Surrogate-model predictions

Q: What does surrogate r²SCAN+rVV10 give for SrMoO₄(001) covered by Pt₃Sn(111) (remark: this method failed a lab check: a work of adhesion's change between two substrates)?
A: The work of separation is 0.7 J/m².